Estimated by a model fitted to DFT

| Formula | Space group | System | Method | Result |
|---|---|---|---|---|
| zinc-blende GaP | F-43m | iodine in place of one phosphorus atom paired with a Co_i interstitial | ML-HSE06 | binding energy of the neutral pair 0.5 eV |
| fluorite CaF2 | - | Lu-on-Ca substitution and Ag at a site normally held by Ca on neighbouring sites | estimated HSE06 | binding energy associated with Ag_Ca(-1) + Lu_Ca(-1) → Ag_Ca–Lu_Ca(-2) 0.42 eV |
| α-quartz SiO2 | P3221 | nearest-neighbor pair of Sr substituting for Si and C replacing an O atom | surrogate HSE06 | binding energy (positive if they attract) (C_O(+2) + Sr_Si(0) → C_O–Sr_Si(+2)) 7.36 eV |
| sapphire (Al2O3) | - | Ta on Al's site next to a vacancy of Al | surrogate HSE06 | binding energy associated with Ta_Al(+2) + v_Al(-1) → Ta_Al–v_Al(+1) 1.95 eV |
| ZB InP | - | Ga at a site normally held by P and a single N atom replacing P side by side | surrogate HSE06 | association energy for Ga_P(0) + N_P(0) → Ga_P–N_P(0) 0.38 eV |
| β-Ga2O3 | - | nearest-neighbor pair of substitutional zirconium on the gallium sublattice and tantalum replacing a gallium atom | ML-estimated HSE06 | binding energy at E_F = mid-gap -0.61 eV |
| monoclinic HfO2 | P21/c | nearest-neighbor pair of interstitial N and substitutional Lu on the Hf sublattice | ML-predicted HSE06 | neutral-state association energy 2.58 eV |
| wurtzite ZnO | - | extra Na atom between lattice sites as a nearest neighbour of B substituting for Zn | ML-estimated HSE06 | binding energy when E_F lies at mid-gap -0.24 eV |
| bixbyite In2O3 | - | single O vacancy and Mo on the In sublattice on neighbouring sites | surrogate HSE06 | energy gain upon Mo_In(+1) + v_O(+1) + e⁻ → Mo_In–v_O(+1) 0.37 eV |
| rutile SnO2 | P42/mnm | V_Sn-Fe_i pair | ML-HSE06 | binding energy (positive if they attract) (v_Sn(-3) + Fe_i(+1) → v_Sn–Fe_i(-2)) 4.93 eV |
| diamond | - | S_C substitution paired with an O_i interstitial | estimated HSE06 | binding energy for S_C(+2) + O_i(0) → S_C–O_i(+2) 0.27 eV |
| wurtzite AlN | - | B on Al's site next to Te on N's site | estimated HSE06 | binding energy with the Fermi level at the valence band's top 1.53 eV |
| wurtzite GaN | - | nearest-neighbor pair of a Mn_i interstitial and an extra, interstitial copper atom | ML-predicted HSE06 | pair binding energy at total charge -1 0.87 eV |
| SiGe, ordered as zinc blende (the real alloy is random) | - | complex of one Co atom in an interstitial position and the Ga_Si substitutional defect at nearest-neighbour separation | surrogate HSE06 | binding energy of the pair in charge state 0 0.41 eV |
| diamond cubic Si | - | Si at an interstitial site and interstitial Na on neighbouring sites | ML-predicted HSE06 | binding energy with the Fermi level at the conduction band's bottom 1.23 eV |
| cubic Y2O3 | Ia-3 | Fe-on-Y substitution and substitutional F on the O site on neighbouring sites | ML-predicted HSE06 | binding energy (positive if they attract) (F_O(+1) + Fe_Y(0) → F_O–Fe_Y(+1)) 0.27 eV |
| c-BN | - | complex of rhenium in place of one boron atom and a V_N vacancy | ML-estimated HSE06 | binding energy for E_F pinned at the conduction band's bottom 5.27 eV |
| anatase (TiO2) | - | nearest-neighbor pair of Y in place of one Ti atom and substitutional Mo on the Ti sublattice | estimated HSE06 | association energy for Mo_Ti(+2) + Y_Ti(0) → Mo_Ti–Y_Ti(+2) 0.03 eV |
| 4H-SiC | - | nearest-neighbor pair of a Cr atom at an interstitial site and the Si vacancy | ML-predicted HSE06 | defect-pair binding energy for v_Si(-2) + Cr_i(0) → v_Si–Cr_i(-2) 4.86 eV |
| monoclinic ZrO2 | - | V_O-Be_i pair | ML-HSE06 | binding energy for all-neutral constituents 1.04 eV |
| zinc-blende ZnSe | F-43m | Al on Zn's site next to Sc on Zn's site | ML-HSE06 | binding energy (positive if they attract) (Fermi level at mid-gap) -0.28 eV |
| β-Si3N4 | - | B_Si-V_Si pair | estimated HSE06 | neutral binding energy 1.29 eV |
| bromellite (BeO) | - | nearest-neighbour pair of the Cu_Be substitutional defect and the W-on-Be substitution | ML-HSE06 | binding energy (positive if they attract) (Cu_Be(0) + W_Be(+2) → Cu_Be–W_Be(+2)) 0.38 eV |
| HfSiO4 | I41/amd | complex of a La_Hf substitution and a P_Hf substitution | ML-predicted HSE06 | binding energy of the complex formed via La_Hf(-1) + P_Hf(+1) → La_Hf–P_Hf(0) 0.7 eV |